These calculated values have been blurred a little, so none is exact

When an interstitial F atom directly beside the Ca_Hf substitutional defect in monoclinic HfO2 is calculated with approximate HSE06 (remark: Ca_Hf–F_i(-1) can rearrange into a lower defect; the host may rearrange around Ca_Hf–F_i(-1); Ca_Hf–F_i can rearrange into a lower defect; the host may rearrange around Ca_Hf(0); F_i can rearrange into a lower defect), the binding energy of the complex formed via Ca_Hf(0) + F_i(-1) → Ca_Hf–F_i(-1) is 2.16 eV.
We ran approximate HSE06 on the V_Si defect and the Sn_Si substitutional defect on neighbouring sites in diamond cubic Si and found that its binding energy (positive if they attract) (Sn_Si(0) + v_Si(0) → Sn_Si–v_Si(0)) is 0.99 eV.
We ran approximate HSE06 on the S_C-S_C complex in 4H-SiC and found that its complex binding energy for total charge +3 is -0.71 eV.